Values estimated by a neural network (not simulated directly):

When Ga0.54Si0.46OxNy glass (N/(N+O) = 0.32) is calculated with ML-HSE (remark: a learned potential made the glass), the predicted electronic band gap taking tail states into account is 3.70 eV.

We ran ML-r²SCAN on a neutral nitrogen vacancy in Ti3WN4 [I-43m, #217] (N-rich regime) and found that its formation energy is 1.09 eV.